Estimated by a model fitted to DFT

1. rutile GeO2 [P42/mnm], nearest-neighbor pair of Sb substituting for Ge and Cu substituting for Ge: ML-HSE06 energy lowering upon pairing, Cu_Ge(-3) + Sb_Ge(+1) → Cu_Ge–Sb_Ge(-2) 1.3 eV
2. h-BN [P63/mmc], lanthanum in place of one boron atom beside copper in place of one boron atom: ML-HSE06 pair binding energy for a Fermi level at the conduction band's bottom 0.34 eV
3. zinc-blende AlAs [F-43m], interstitial H atom and K at an interstitial site side by side: ML-HSE06 (remark: shallow levels aren't counted) transition level above valence band (+2/0) 0.59 eV
4. TiN [Fm-3m], interstitial He diffusion, rock-salt: estimated r2SCAN migration barrier 0.73 eV
5. wurtzite AlN [P63mc], Mg-on-Al substitution directly beside interstitial Ni: ML-predicted HSE06 (remark: shallow levels aren't counted) (+1/0) level measured from the valence band maximum 1.82 eV
6. anatase TiO2 [I41/amd], Al_Ti-Si_Ti pair: ML-predicted HSE06 complex binding energy with E_F at mid-gap 0.19 eV
7. zinc-blende CdTe, Be on the Cd sublattice directly beside O occupying one Te site: ML-estimated HSE06 stabilization energy of the pair in Be_Cd(0) + O_Te(0) → Be_Cd–O_Te(0) -0.05 eV
8. ZrO2 [P42/nmc], vanadium migration by the interstitial mechanism, tetragonal, charge +5: ML-estimated r²SCAN migration barrier 2.43 eV
9. zinc-blende ZnS, Se_S-Si_Zn pair: estimated HSE06 (remark: shallow levels aren't counted) transition level above valence band (+2/0) 2.26 eV
10. wurtzite BeO [P63mc], S on the O sublattice and In on the Be sublattice on neighbouring sites: surrogate HSE06 Fermi-level-dependent binding energy at the valence band's top -0.93 eV
11. β-Ga2O3, complex of one Be atom in an interstitial position and a single W atom replacing Ga at nearest-neighbour separation: surrogate HSE06 (remark: shallow levels aren't counted) transition level for +4/+3 relative to the VBM 1.8 eV
12. sinoite (Si2N2O), nearest-neighbour configuration of the N vacancy and the N-on-O substitution: surrogate HSE06 binding energy (attraction positive) for N_O(0) + v_N(+1) → N_O–v_N(+1) 0.4 eV
13. MoS2 [P63/mmc], migration of interstitial Lu, bulk 2H, charge +3: ML-predicted HSE06 migration enthalpy 1.44 eV
14. cubic Sc2O3 [Ia-3], complex of a single Mo atom replacing Sc and H at an interstitial site at nearest-neighbour separation: ML-HSE06 (remark: shallow levels aren't counted) depth of the 0/-1 level below the CBM 1.05 eV
15. Cu [Fm-3m], C hopping via vacancies, fcc, on Cu's site, paired with a vacancy of Cu: ML-estimated r2SCAN long-range migration barrier 1.04 eV
16. antiferrodistortive SrTiO3, La-on-Sr substitution and one Ga atom in place of a host Ti atom on neighbouring sites: ML-estimated HSE06 binding energy (positive if they attract) (Fermi level at the conduction band's bottom) -0.08 eV
17. SiC [F-43m], +1 state of Ni on interstitial sites, 3C: ML-HSE06 diffusion barrier 1.94 eV
18. polar orthorhombic HfO2, nearest-neighbour pair of a single Mn interstitial and the H interstitial: ML-HSE06 (remark: shallow levels aren't counted) (+5/+4) level measured from the valence band maximum 1.32 eV
19. HfZrO4 [Pc], Be substituting for Zr as a nearest neighbour of La substituting for Hf, an ordered alloy: ML-HSE06 (remark: shallow levels aren't counted) -1/-3 ionization level above the VBM 1.88 eV
20. zinc-blende InP [F-43m], nearest-neighbour pair of a single Si atom replacing In and substitutional Zr on the In site: ML-predicted HSE06 energy gain upon Si_In(+1) + Zr_In(+1) → Si_In–Zr_In(+2) -0.28 eV
21. bulk 2H-WSe2, V_Se vacancy beside a C_W substitution: ML-HSE06 binding energy (positive if they attract) (Fermi level at the valence band's top) 0.84 eV
22. quartz (SiO2) [P3221], nearest-neighbor pair of nitrogen replacing an oxygen atom and barium substituting for silicon: ML-HSE06 binding energy of the neutral pair 2.79 eV
23. Ge, Se substituting Ge and migrating via a Ge vacancy [-2], diamond-cubic: ML-estimated HSE06 migration barrier 1.33 eV
24. wurtzite ZnO [P63mc], Cl interstitial and the V_Zn defect side by side: ML-HSE06 (remark: shallow levels aren't counted) ε(+1/0) above the valence band maximum 0.37 eV